Within ML-r2SCAN+rVV10, Bi (0001) in contact with pseudobrookite-structured Ta3N5 (011) (remark: this method failed a lab check) is found to have a separation work of 0.45 J/m².
Ti_B in Mg2(BO3)F (Pnma) was studied in ML-HSE06 (remark: further charges may be stable), where its E(0/−) - E_VBM equals 5.22 eV.
Ba4GaO5 (I4/m) was studied in ML-r²SCAN, where its elastic shear modulus equals 33.2 GPa.
the YRh5/SiGe (110) contact was studied in ML-r2SCAN with HSE06 band edges (remark: this method failed a lab check), where its Schottky barrier Φn equals 0.75 eV.
Within ML-r2SCAN+U+rVV10, Cs6Tl5Cr3Fe2Br25 (P21/c) is found to have an electron band mass of 8.3 m0.
Within an ML model of a learned potential, a-Si–Y–La–O (21.1 at.% Si, 12.2 at.% Y, 2.5 at.% La and 64.2 at.% O) is found to have a density of 3.61 g/cm3.
Within ML-HSE06, a vanadium substitutional on Al in Ga7AlO12 (P-1) (remark: further charges may be stable) is found to have an E(0/−) - E_VBM of 4.20 eV.
a-Sc–La–Al–O–N (30 at.% Sc, 11.7 at.% La, 1.7 at.% Al, 39 at.% O and 17.5 at.% N) was studied in ML-r²SCAN (remark: a learned potential made the glass), where its estimated band gap Eg including band-tail states equals 2.73 eV.
V_N in Ba2Ta2CN6 (Cmm2) was studied in ML-HSE06 (remark: further charges may be stable), where its E(+/0) - E_VBM equals 2.32 eV.
Within ML-B3LYP, MgHg2O3 (Cmc21) is found to have an electronic dielectric constant of 5.24.
Within ML-r²SCAN, Cs5La4Ce6N10 (I4/mmm) is found to have an E_form of -1.05 eV/atom.
Within ML-r2SCAN+rVV10, Sn3Te2S10 (C2/m) is found to have an elastic shear modulus of 18.2 GPa.